Q: What does ML-r2SCAN with HSE06 band edges give for TiNi2Ga on InAlAs2(110) (remark: this method failed a lab check)?
A: The Φ_Bn is 0.33 eV.

Q: What does ML-r2SCAN with HSE06 band edges give for CuAl2 on GaN(10-10) (remark: this method failed a lab check)?
A: The Φ_Bn is 0.79 eV.

Task: estimate the ML-r2SCAN with HSE06 band edges result for the β-Ga2O3(001)–CaAu5 interface (remark: this method failed a lab check).
Answer: Φ_Bn 0.40 eV

Q: What does ML-r2SCAN with HSE06 band edges give for the 6H-SiC(0001)–TiSi interface (remark: this method failed a lab check)?
A: The Φ_Bn is 0.91 eV.